Approximate values from a learned model:

[ML-r2SCAN+rVV10] non-crystalline Te0.47Zn0.35Mg0.1In0.08O1.51 (remark: a learned potential made the glass): density = 5.50 g/cm³